Estimated by a model fitted to DFT

R$\bar{3}$m RbLaSe$_{2}$ (10$\bar{1}$4)/Fmmm Rb$_{2}$P$_{3}$ (001) | surrogate r²SCAN+rVV10 | W$_{sep}$ 0.27 J/m2